Estimates for ideal, clean interfaces

Within surrogate r2SCAN+rVV10, CoAl(110) on GaN(10−10) (wurtzite structure) (remark: this method failed its lab check) is found to have a work of separation of 2.22 J/m².